Estimated by a model fitted to DFT

According to estimated r²SCAN+rVV10, a P4/mmm BaNb4O6(001)/P4_2/mnm TaO2(100) junction has a work of separation per unit area of 1.24 J/m^2.
At the estimated r²SCAN+rVV10 level, a Cmcm HfGe2(021)/I4_1/amd Sn(110) junction shows a work of separation per unit area of 1.3 J/m^2.
According to estimated r²SCAN+rVV10, an I4/mcm Ta2B(101)/R-3m Sb(0001) junction has a work of separation per unit area of 2.56 J/m^2.
At the estimated r²SCAN+rVV10 level, Be(0001) on TiSi(210) (FeB structure) (remark: this method has passed no lab check, and failed one on pairs that react) shows an interface separation energy of 2.66 J/m^2.
According to estimated r²SCAN+rVV10, a Pnma SrRuO3(010)/Fd-3m LaNi2(100) junction has a work of separation per unit area of 3.95 J/m^2.
According to estimated r²SCAN+rVV10, the Mg(0001)/cubic perovskite-structured KTaO3(110) interface (remark: this method failed a lab check: a work of adhesion's change between two substrates) has an interface separation energy of 0.96 J/m^2.
At the estimated r²SCAN+rVV10 level, P2/c GdTaO4(001) on R-3m NaN3(01-12) shows a work of separation per unit area of 0.82 J/m^2.
At the estimated r²SCAN+rVV10 level, Fd-3m MgCu2(111) on Fm-3m PbS(100) (remark: this method failed a lab check: work of separation) shows a work of separation per unit area of 1.4 J/m^2.
At the estimated r²SCAN+rVV10 level, an I4/mcm Ta5Si3(101)/Pm-3m TiRe(110) junction shows a work of separation per unit area of 4.78 J/m^2.
According to estimated r²SCAN+rVV10, a Pa-3 PdAs2(100)/Pnma SrRuO3(010) junction has a work of separation per unit area of 1.28 J/m^2.
According to estimated r²SCAN+rVV10, a Pm-3m MgAg(111)/Fm-3m NaBr(110) junction (remark: this method failed a lab check: work of separation) has a work of separation per unit area of 0.45 J/m^2.
According to estimated r²SCAN+rVV10, a Cmcm ZrGe2(010)/Pm-3m YbIn(111) junction has a work of separation per unit area of 2.12 J/m^2.
At the estimated r²SCAN+rVV10 level, an Im-3m Nb(110)/F-43m InP(110) junction (remark: this method failed a lab check: work of separation) shows a work of separation per unit area of 2.79 J/m^2.
At the estimated r²SCAN+rVV10 level, an Im-3m K(110)/F-43m InP(100) junction (remark: this method failed a lab check: work of separation) shows a work of separation per unit area of 1.22 J/m^2.
According to estimated r²SCAN+rVV10, a Fd-3m MgSc2S4(100)/P-1 HfZrO4(001) [baddeleyite (001)] junction has a work of separation per unit area of 1.5 J/m^2.
At the estimated r²SCAN+rVV10 level, a Pm-3m Sc3InN(111)/P-3m1 MgO2H2(0001) junction (remark: this method failed a lab check: work of separation) shows a work of separation per unit area of 0.55 J/m^2.
At the estimated r²SCAN+rVV10 level, C2/c LiTa3O8(110) on R-3m RbLuO2(10-14) shows a work of separation per unit area of 0.7 J/m^2.
At the estimated r²SCAN+rVV10 level, a P6_3/mmc Ti3Al(0001)/Fm-3m K2Te(111) junction (remark: this method failed a lab check: work of separation) shows a work of separation per unit area of 0.98 J/m^2.
At the estimated r²SCAN+rVV10 level, a P6_3/mmc Lu(10-11)/Cmcm CaSO4(001) junction (remark: this method failed a lab check: work of separation) shows a work of separation per unit area of 0.94 J/m^2.
At the estimated r²SCAN+rVV10 level, an I4/m Ti4O5(001)/Fm-3m NaBr(100) junction (remark: this method failed a lab check: work of separation) shows a work of separation per unit area of 0.6 J/m^2.
According to estimated r²SCAN+rVV10, a Pm-3m HoTl(110)/I4_1/amd Mo2N(101) junction has a work of separation per unit area of 3.46 J/m^2.
According to estimated r²SCAN+rVV10, the Y(0001)/SiO2(001) (α-cristobalite type) interface (remark: this method failed a lab check: a work of adhesion's change between two substrates) has an interface separation energy of 3.22 J/m^2.
According to estimated r²SCAN+rVV10, a Fm-3m Ir(111)/Fm-3m TbAs(100) junction has a work of separation per unit area of 2.96 J/m^2.
At the estimated r²SCAN+rVV10 level, P63/mmc Cr2AlC(0001) on R-3c LaCuO3(01-12) shows a work of separation per unit area of 7.75 J/m^2.
At the estimated r²SCAN+rVV10 level, a P-6m2 LiPd(10-10)/P-3m1 Li2CeP2(0001) junction (remark: this method failed a lab check: work of separation) shows a work of separation per unit area of 1.63 J/m^2.
According to estimated r²SCAN+rVV10, P6/mmm NbAu2(10-10) on P212121 ZnO2H2(010) (remark: this method failed a lab check: work of separation) has a work of separation per unit area of 2.28 J/m^2.
At the estimated r²SCAN+rVV10 level, a P4mm PbTiO3(100)/Pnma SrSnO3(001) junction shows a work of separation per unit area of 1.61 J/m^2.
According to estimated r²SCAN+rVV10, a Fm-3m Al(100)/Pnma CaTiO3(010) junction (remark: this method failed a lab check: work of separation) has a work of separation per unit area of 1.45 J/m^2.
According to estimated r²SCAN+rVV10, an I4/mmm TaNi2(001)/Pmmn Cu3Al(100) junction has a work of separation per unit area of 3.8 J/m^2.
At the estimated r²SCAN+rVV10 level, a P6_3/mmc Os(10-10)/Ibam Ti6Ge5(010) junction shows a work of separation per unit area of 4.8 J/m^2.
According to estimated r²SCAN+rVV10, an I4/mmm NbGa3(112)/Pm-3m ErMg(110) junction has a work of separation per unit area of 2.63 J/m^2.
At the estimated r²SCAN+rVV10 level, a P6_3/mmc La(0001)/Pnma SrCaSi(001) junction (remark: this method failed a lab check: work of separation) shows a work of separation per unit area of 1.28 J/m^2.